# Machine-learning estimates for real and hypothetical materials

formula, functional, remark, result
"β-AlIn₀.₅Ga₀.₅O₃/β-AlGaO₃ heterostructure, (010) orientation, at the in-plane lattice constant of β-Al₀.₅In₀.₂₅Ga₁.₂₅O₃", an ML model of a dielectric-dependent hybrid with spin–orbit coupling, this method failed a lab check, conduction band offset Ec(β-AlGaO₃) − Ec(β-AlIn₀.₅Ga₀.₅O₃) 1.01 eV
"β-Al₀.₇₅In₀.₂₅GaO₃/β-Al₀.₅In₀.₂₅Ga₁.₂₅O₃ heterostructure, (010) orientation, at the in-plane lattice constant of β-Al₀.₅Ga₁.₅O₃", an ML model of a dielectric-dependent hybrid with spin–orbit coupling, this method failed a lab check, conduction band offset Ec(β-Al₀.₅In₀.₂₅Ga₁.₂₅O₃) − Ec(β-Al₀.₇₅In₀.₂₅GaO₃) -0.30 eV
"β-Al₀.₇₅In₀.₅Ga₀.₇₅O₃/β-Al₀.₂₅In₀.₂₅Ga₁.₅O₃ heterostructure, (010) orientation, at the in-plane lattice constant of β-In₀.₂₅Ga₁.₇₅O₃", an ML model of a dielectric-dependent hybrid with spin–orbit coupling, this method failed a lab check, conduction band offset Ec(β-Al₀.₂₅In₀.₂₅Ga₁.₅O₃) − Ec(β-Al₀.₇₅In₀.₅Ga₀.₇₅O₃) -0.02 eV
"BaZrS₃/LaScO₃ heterostructure, (001) orientation, at the in-plane lattice constant of KNb₀.₅Sb₀.₅O₃", an ML model of a dielectric-dependent hybrid with spin–orbit coupling, this method failed a lab check, conduction band offset Ec(LaScO₃) − Ec(BaZrS₃) 2.55 eV
"K₀.₅Na₀.₅SbO₃/AgNbO₃ heterostructure, (001) orientation, at the in-plane lattice constant of BiAl₀.₇₅Lu₀.₂₅O₃", an ML model of a dielectric-dependent hybrid with spin–orbit coupling, this method failed a lab check, conduction band offset Ec(AgNbO₃) − Ec(K₀.₅Na₀.₅SbO₃) 0.85 eV
"β-(Al₀.₂₅Ga₀.₇₅)₂O₃/β-Sc₂O₃ heterostructure, (010) orientation, at the in-plane lattice constant of β-AlIn₀.₂₅Ga₀.₇₅O₃", an ML model of a dielectric-dependent hybrid with spin–orbit coupling, this method failed a lab check, conduction band offset Ec(β-Sc₂O₃) − Ec(β-Al₀.₅Ga₁.₅O₃) 0.82 eV
"BaTi₀.₇₅Ge₀.₂₅O₃/CaZrO₃ heterostructure, (001) orientation, at the in-plane lattice constant of CaTiO₃", an ML model of a dielectric-dependent hybrid with spin–orbit coupling, this method failed a lab check, conduction band offset Ec(CaZrO₃) − Ec(BaTi₀.₇₅Ge₀.₂₅O₃) 2.26 eV
"AgNbO₃/NaTa₀.₂₅Nb₀.₇₅O₃ heterostructure, (001) orientation, at the in-plane lattice constant of BaTiO₃", an ML model of a dielectric-dependent hybrid with spin–orbit coupling, this method failed a lab check, conduction band offset Ec(NaTa₀.₂₅Nb₀.₇₅O₃) − Ec(AgNbO₃) 0.30 eV
"KTaO₃/Ba₀.₅Ca₀.₅Sn₀.₇₅Ti₀.₂₅O₃ heterostructure, (001) orientation, at the in-plane lattice constant of AgTaO₃", an ML model of a dielectric-dependent hybrid with spin–orbit coupling, this method failed a lab check, conduction band offset Ec(Ba₀.₅Ca₀.₅Sn₀.₇₅Ti₀.₂₅O₃) − Ec(KTaO₃) 1.17 eV
Sr0.5Ca0.5Hf0.5Sn0.5O3/Y0.5Bi0.5Al0.25Lu0.75O3 on LaGa0.25Sc0.75O3(001), an ML model of a dielectric-dependent hybrid with spin–orbit coupling, this method failed a lab check, conduction band offset Ec(Y₀.₅Bi₀.₅Al₀.₂₅Lu₀.₇₅O₃) − Ec(Sr₀.₅Ca₀.₅Hf₀.₅Sn₀.₅O₃) -0.84 eV
"BaTiO₃/Sr₀.₅Pb₀.₅HfO₃ heterostructure, (001) orientation, at the in-plane lattice constant of BaSnO₃", an ML model of a dielectric-dependent hybrid with spin–orbit coupling, this method failed a lab check, conduction band offset Ec(Sr₀.₅Pb₀.₅HfO₃) − Ec(BaTiO₃) 1.76 eV
"β-(Al₀.₇₅Ga₀.₂₅)₂O₃/β-Al₁.₂₅In₀.₂₅Ga₀.₅O₃ heterostructure, (2̄01) orientation, at the in-plane lattice constant of β-Al₂O₃", an ML model of a dielectric-dependent hybrid with spin–orbit coupling, this method failed a lab check, conduction band offset Ec(β-Al₁.₂₅In₀.₂₅Ga₀.₅O₃) − Ec(β-Al₁.₅Ga₀.₅O₃) -0.58 eV
"LaYO₃/Ba₀.₅Ca₀.₅Zr₀.₂₅Hf₀.₇₅O₃ heterostructure, (001) orientation, at the in-plane lattice constant of Ba₀.₅Pb₀.₅SnO₃", an ML model of a dielectric-dependent hybrid with spin–orbit coupling, this method failed a lab check, conduction band offset Ec(Ba₀.₅Ca₀.₅Zr₀.₂₅Hf₀.₇₅O₃) − Ec(LaYO₃) -1.45 eV
"β-(Al₀.₃₇₅Ga₀.₆₂₅)₂O₃/β-Al₁.₂₅In₀.₂₅Ga₀.₅O₃ heterostructure, (2̄01) orientation, at the in-plane lattice constant of β-Al₁.₂₅Ga₀.₇₅O₃", an ML model of a dielectric-dependent hybrid with spin–orbit coupling, this method failed a lab check, conduction band offset Ec(β-Al₁.₂₅In₀.₂₅Ga₀.₅O₃) − Ec(β-Al₀.₇₅Ga₁.₂₅O₃) 0.12 eV
"β-(In₀.₁₂₅Ga₀.₈₇₅)₂O₃/β-(Al₀.₇₅Ga₀.₂₅)₂O₃ heterostructure, (010) orientation, at the in-plane lattice constant of β-Al₁.₅In₀.₅O₃", an ML model of a dielectric-dependent hybrid with spin–orbit coupling, this method failed a lab check, conduction band offset Ec(β-Al₁.₅Ga₀.₅O₃) − Ec(β-In₀.₂₅Ga₁.₇₅O₃) 1.73 eV
"PbZr₀.₂₅Ti₀.₇₅O₃/YScO₃ heterostructure, (001) orientation, at the in-plane lattice constant of KTaO₃", an ML model of a dielectric-dependent hybrid with spin–orbit coupling, this method failed a lab check, conduction band offset Ec(YScO₃) − Ec(PbZr₀.₂₅Ti₀.₇₅O₃) 3.19 eV
"β-(Al₀.₃₇₅Ga₀.₆₂₅)₂O₃/β-Al₁.₂₅In₀.₅Ga₀.₂₅O₃ heterostructure, (010) orientation, at the in-plane lattice constant of β-In₀.₂₅Ga₁.₇₅O₃", an ML model of a dielectric-dependent hybrid with spin–orbit coupling, this method failed a lab check, conduction band offset Ec(β-Al₁.₂₅In₀.₅Ga₀.₂₅O₃) − Ec(β-Al₀.₇₅Ga₁.₂₅O₃) -0.27 eV
"SrZr₀.₂₅Sn₀.₇₅O₃/YLuO₃ heterostructure, (001) orientation, at the in-plane lattice constant of SrSnO₃", an ML model of a dielectric-dependent hybrid with spin–orbit coupling, this method failed a lab check, conduction band offset Ec(YLuO₃) − Ec(SrZr₀.₂₅Sn₀.₇₅O₃) 2.06 eV
YGaO3/K0.5Na0.5NbO3 on KNbO3(001), an ML model of a dielectric-dependent hybrid with spin–orbit coupling, this method failed a lab check, conduction band offset Ec(K₀.₅Na₀.₅NbO₃) − Ec(YGaO₃) -2.39 eV
"β-(Al₀.₇₅Ga₀.₂₅)₂O₃/β-Al₀.₂₅In₀.₂₅Ga₁.₅O₃ heterostructure, (001) orientation, at the in-plane lattice constant of β-Al₀.₇₅Ga₁.₂₅O₃", an ML model of a dielectric-dependent hybrid with spin–orbit coupling, this method failed a lab check, conduction band offset Ec(β-Al₀.₂₅In₀.₂₅Ga₁.₅O₃) − Ec(β-Al₁.₅Ga₀.₅O₃) -1.38 eV
"SrZrO₃/PbHf₀.₅Sn₀.₅O₃ heterostructure, (001) orientation, at the in-plane lattice constant of SrHf₀.₇₅Ti₀.₂₅O₃", an ML model of a dielectric-dependent hybrid with spin–orbit coupling, this method failed a lab check, conduction band offset Ec(PbHf₀.₅Sn₀.₅O₃) − Ec(SrZrO₃) -1.41 eV
BaSnO3/SrSn0.5Ti0.5O3 on PrScO3(001), an ML model of a dielectric-dependent hybrid with spin–orbit coupling, this method failed a lab check, conduction band offset Ec(SrSn₀.₅Ti₀.₅O₃) − Ec(BaSnO₃) 1.91 eV
"PbZrO₃/LaScO₃ heterostructure, (001) orientation, at the in-plane lattice constant of KTaO₃", an ML model of a dielectric-dependent hybrid with spin–orbit coupling, this method failed a lab check, conduction band offset Ec(LaScO₃) − Ec(PbZrO₃) 2.32 eV
"β-Al₁.₂₅In₀.₂₅Ga₀.₅O₃/β-(Al₀.₂₅Ga₀.₇₅)₂O₃ heterostructure, (2̄01) orientation, at the in-plane lattice constant of β-AlGaO₃", an ML model of a dielectric-dependent hybrid with spin–orbit coupling, this method failed a lab check, conduction band offset Ec(β-Al₀.₅Ga₁.₅O₃) − Ec(β-Al₁.₂₅In₀.₂₅Ga₀.₅O₃) -0.39 eV